Machine-learning estimates, not calculations

ML-r2SCAN+rVV10 run on L10 NbIr (101)/trigonal BaSb₂O₆ (112̄0) (remark: this method failed a lab check: work of separation) finished: work per unit area to separate the interface into two free surfaces = 2.81 J m⁻²
ML-r2SCAN+rVV10 run on Im-3m K(110) on Fm-3m TaN(100) finished: work per unit area to separate the interface into two free surfaces = 0.52 J m⁻²
ML-r2SCAN+rVV10 run on rock-salt InTe (100)/ε-Cu₁₅Si₄ (100) finished: work per unit area to separate the interface into two free surfaces = 1.3 J m⁻²
ML-r2SCAN+rVV10 run on Pm-3m ScRh3(110) on I4/mcm CoSn2(100) finished: work per unit area to separate the interface into two free surfaces = 3.3 J m⁻²
ML-r2SCAN+rVV10 run on orthorhombic HfGeTe₄ (010)/cubic Li₂S (110) finished: work per unit area to separate the interface into two free surfaces = 0.28 J m⁻²
ML-r2SCAN+rVV10 run on I4/mmm TiH2(112) on I41/amd Sn(110) finished: work per unit area to separate the interface into two free surfaces = 1.62 J m⁻²
ML-r2SCAN+rVV10 run on orthorhombic VB (010)/zircon-type ZrSiO₄ (110) (remark: this method failed a lab check: work of separation) finished: work per unit area to separate the interface into two free surfaces = 1.97 J m⁻²
ML-r2SCAN+rVV10 run on rock-salt KF (100)/α-B₆O (011̄2) finished: work per unit area to separate the interface into two free surfaces = 0.95 J m⁻²
ML-r2SCAN+rVV10 run on cubic LaRu₂ (110)/cubic TbHg (100) finished: work per unit area to separate the interface into two free surfaces = 3.57 J m⁻²
ML-r2SCAN+rVV10 run on R32 Ni3Se2(11-20) on Pnma Nb2C(011) finished: work per unit area to separate the interface into two free surfaces = 3.59 J m⁻²
ML-r2SCAN+rVV10 run on tetragonal MgF₂ (110)/half-Heusler ZrCoBi (110) finished: work per unit area to separate the interface into two free surfaces = 0.53 J m⁻²
ML-r2SCAN+rVV10 run on cubic ScAs (100)/cubic VN (100) finished: work per unit area to separate the interface into two free surfaces = 1.17 J m⁻²